Predictions of a model fitted to DFT for materials that may not exist.

Na3Sn4F12 in No. 229 was studied in ML-r2SCAN+U, where its position of the lowest plasmon resonance equals 1.0 eV.
Within ML-r²SCAN, Sc2MgC in No. 194 is found to have a position of the lowest plasmon resonance of 11.9 eV.
Ac7Ga3N2 in No. 65 was studied in ML-r²SCAN, where its position of the lowest plasmon resonance equals 10.8 eV.
MgZn2-type ScRu2 was studied in ML-r²SCAN, where its position of the lowest plasmon resonance equals 10.1 eV.
Sc4Co2Ga5 in No. 10 was studied in ML-r²SCAN, where its position of the lowest plasmon resonance equals 14.5 eV.
Within ML-r2SCAN+rVV10, Ba2Ca2AgSn2Ir2Pt in No. 160 is found to have a position of the lowest plasmon resonance of 10.9 eV.
Ba3Sr5Fe6Bi3O21 in R-3m was studied in ML-r²SCAN, where its position of the lowest plasmon resonance equals 2.4 eV.
Within ML-r²SCAN, Y2Ag2Fe in No. 127 is found to have a position of the lowest plasmon resonance of 11.2 eV.
Within ML-r²SCAN, Hf2RuY in Fm-3m is found to have a position of the lowest plasmon resonance of 13.3 eV.
Ag3Bi3InSe8 in No. 166 was studied in ML-r2SCAN+rVV10, where its position of the lowest plasmon resonance equals 16.0 eV.
Within ML-r²SCAN, Mg2Cu2IrPd in No. 51 is found to have a position of the lowest plasmon resonance of 13.3 eV.
Pt2NiAl in No. 65 was studied in ML-r²SCAN, where its position of the lowest plasmon resonance equals 19.1 eV.
Ge3CuPt3 in Imm2 was studied in ML-r²SCAN, where its position of the lowest plasmon resonance equals 17.6 eV.
YPtMg in P-62m was studied in ML-r²SCAN, where its position of the lowest plasmon resonance equals 12.3 eV.
KNaP in P4/mmm was studied in ML-r²SCAN, where its position of the lowest plasmon resonance equals 0.9 eV.
CdHf6N4 in No. 63 was studied in ML-r²SCAN, where its position of the lowest plasmon resonance equals 16.7 eV.
HfCu4La in No. 216 was studied in ML-r²SCAN, where its position of the lowest plasmon resonance equals 12.8 eV.
Within ML-r²SCAN, V8Mg in No. 147 is found to have a position of the lowest plasmon resonance of 14.2 eV.
Within ML-r²SCAN, HfAl14Fe4Au11 in I4/m is found to have a position of the lowest plasmon resonance of 16.3 eV.
Sr5Al5B in No. 187 was studied in ML-r²SCAN, where its position of the lowest plasmon resonance equals 10.9 eV.
Ca2Ni4GeAg3 in No. 115 was studied in ML-r²SCAN, where its position of the lowest plasmon resonance equals 11.0 eV.
Within ML-r²SCAN, Hf2Ru2Si3 in No. 16 is found to have a position of the lowest plasmon resonance of 20.8 eV.
Ca2CdLaN2 in No. 47 was studied in ML-r²SCAN, where its position of the lowest plasmon resonance equals 8.7 eV.
Within ML-r²SCAN, Sc4C2BiIn in P-6m2 is found to have a position of the lowest plasmon resonance of 13.0 eV.
Ti6PtSb in No. 200 was studied in ML-r²SCAN, where its position of the lowest plasmon resonance equals 17.5 eV.
Ca9Zn6Ga4Cu9Ag in No. 189 was studied in ML-r²SCAN, where its position of the lowest plasmon resonance equals 11.6 eV.
Within ML-r²SCAN, Ca2Pd4Sn3Sb in No. 115 is found to have a position of the lowest plasmon resonance of 12.2 eV.
Sr3Al2Pt4 in No. 12 was studied in ML-r²SCAN, where its position of the lowest plasmon resonance equals 10.4 eV.
Within ML-r²SCAN, Ni4IrSb5 in No. 58 is found to have a position of the lowest plasmon resonance of 18.1 eV.
YbFe6Sn6 in No. 191 was studied in ML-r²SCAN, where its position of the lowest plasmon resonance equals 16.1 eV.
Sr2RhPt in Amm2 was studied in ML-r²SCAN, where its position of the lowest plasmon resonance equals 6.8 eV.
Within ML-r²SCAN, MgGa4Ir2 in C2/m is found to have a position of the lowest plasmon resonance of 16.6 eV.